Machine-learning estimates, not calculations

Pm-3m AuZn(111)/Pm-3m Ni3Si(111) stack by surrogate r²SCAN+rVV10 => ideal work of separation (W_sep) 2.93 J m⁻²
Cmc21 Cs2S3(010) on I-42d SiO2(110) by surrogate r²SCAN+rVV10 => ideal work of separation (W_sep) 0.64 J m⁻²